Estimated by a model fitted to DFT

beryllium oxide (P63mc, hexagonal), vacancy-mediated C diffusion on the O sublattice, wurtzite, q = 0
functional: surrogate r2SCAN
migration barrier: 3.3 eV

monoclinic HfO2 (P21/c), vacancy of O next to interstitial Mn
functional: surrogate HSE06
binding energy of the complex (v(O)^× + Mn(i)′ → (v(O)-Mn(i))′, energy cost of separating the pair): 1.07 eV

ceria (CeO2), complex of a Ti-for-Ce substitution and a missing O atom
functional: ML-HSE06
binding energy of the complex (Ti(Ce)^• + v(O)^•• → (Ti(Ce)-v(O))^•••, energy cost of separating the pair): 0.5 eV

Al2O3 (C2/m), Sb migration by the interstitial mechanism, θ-phase, charge +1
functional: ML-r2SCAN
migration barrier: 0.46 eV

baddeleyite (zirconia), complex of a C-for-Zr substitution and a N-for-O substitution
functional: ML-HSE06
binding energy of the complex (C(Zr)^× + N(O)^••• → (C(Zr)-N(O))^•••, energy cost of separating the pair): 3.52 eV

diamond (carbon), complex of substitutional S and a Cl interstitial
functional: ML-estimated HSE06
remark: shallow levels aren't counted
triple donor level (+3/+2) above E_v: 0.18 eV

4H-silicon carbide, complex of a N-for-Si substitution and a P-for-Si substitution
functional: ML-estimated HSE06
binding energy of the complex (N(Si)^× + P(Si)^• → (N(Si)-P(Si))^•, energy cost of separating the pair): 0.3 eV

gallium phosphide, diffusion of interstitial Hf, q = +4
functional: ML-estimated HSE06
migration barrier: 2.42 eV

ordered Hf0.5Zr0.5O2 (Pc, monoclinic), complex of a S-for-O substitution and a Se-for-O substitution, ordered alloy phase
functional: surrogate HSE06
binding energy of the complex (neutral defects, energy cost of separating the pair): 0.43 eV

rutile SnO2 (P42/mnm), Si on Sn's site next to interstitial H
functional: ML-HSE06
binding energy of the complex (neutral defects, energy cost of separating the pair): 0.49 eV

lithium tantalate (R3c, rhombohedral), diffusion of interstitial In, rhombohedral, q = +1
functional: ML-r2SCAN
migration barrier: 1.2 eV

zinc-blende SiGe (F-43m), As on Si's site next to interstitial Cr, an ordered alloy
functional: ML-HSE06
binding energy of the complex (E_F at midgap, energy cost of separating the pair): -0.09 eV

ZnTe (F-43m), Mg migration by the interstitial mechanism, zinc-blende, charge +2
functional: ML-HSE06
migration barrier: 0.73 eV

gallium nitride, complex of an Y-for-Ga substitution and a native N interstitial
functional: surrogate HSE06
binding energy of the complex (Y(Ga)^× + N(i)^•• → (Y(Ga)-N(i))^••, energy cost of separating the pair): 0.17 eV

wurtzite AlN (P63mc), Al on N's site next to Ga on Al's site
functional: surrogate HSE06
remark: shallow levels aren't counted
donor level (+1/0) above E_v: 3.15 eV

zinc oxide, complex of a Ge-for-Zn substitution and a K interstitial
functional: estimated HSE06
remark: shallow levels aren't counted
double donor level (+2/+1) above E_v: 1.89 eV

CaF2 (Fm-3m), Mg on Ca's site next to interstitial Mn
functional: estimated HSE06
binding energy of the complex (Mg(Ca)^× + Mn(i)^•• → (Mg(Ca)-Mn(i))^••, energy cost of separating the pair): 0.49 eV

cubic scandium oxide (Ia-3, cubic), complex of a Li-for-Sc substitution and a missing O atom
functional: ML-HSE06
remark: shallow levels aren't counted
double acceptor level (-1/-2) above E_v: 5.1 eV

magnesium oxide, complex of a Ti-for-Mg substitution and a Zn-for-Mg substitution
functional: ML-predicted HSE06
remark: shallow levels aren't counted
donor level (+1/0) below E_c: 1.57 eV

β-Ga2O3 (C2/m), N on O's site next to Na on Ga's site
functional: ML-predicted HSE06
binding energy of the complex (E_F at midgap, energy cost of separating the pair): 0.61 eV

diamond-cubic Ge (Fd-3m), Mg on Ge's site next to interstitial Ni
functional: ML-predicted HSE06
remark: shallow levels aren't counted
acceptor level (0/-1) above E_v: 0.03 eV

yttrium oxide (Ia-3, cubic), vacancy-mediated As diffusion on the O sublattice, bixbyite, q = +1
functional: ML-estimated r2SCAN
migration barrier: 2.28 eV

CuAu-I ordered InGaAs2 (P-4m2), Nb on Ga's site next to Sn on Ga's site, an ordered alloy
functional: ML-estimated HSE06
remark: shallow levels aren't counted
transition level (+3/+1) above E_v: 0.07 eV

A-lanthanum oxide, complex of a Zn-for-La substitution and a Ni interstitial
functional: ML-estimated HSE06
remark: shallow levels aren't counted
acceptor level (0/-1) above E_v: 3.03 eV